Surrogate-model predictions

diamond cubic elemental silicon (Fd-3m, no. 227), interstitial Cr atom next to an interstitial Li atom (Cr_i–Li_i); estimated HSE06; binding energy (positive if they attract) (Cr_i(0) + Li_i(+1) → Cr_i–Li_i(+1)) 0.34 eV
sinoite (disilicon dinitride oxide), B dopant on a Si site next to an interstitial Ni atom (B_Si–Ni_i); ML-estimated HSE06; binding energy (positive if they attract) (between neutral defects) 2.95 eV
tetragonal strontium titanium trioxide, Si dopant on an O site next to an interstitial H atom (Si_O–H_i); ML-predicted HSE06; binding energy (positive if they attract) (Si_O(-2) + H_i(+1) → Si_O–H_i(-1)) 0.4 eV
monoclinic InGaZnO4 (indium gallium zinc oxide) (P2/m, no. 10), F dopant on an O site next to a Hf dopant on a Ga site (FO–HfGa), an ordered alloy; ML-predicted HSE06; binding energy (positive if they attract) (Fermi level at the valence band's top) -0.3 eV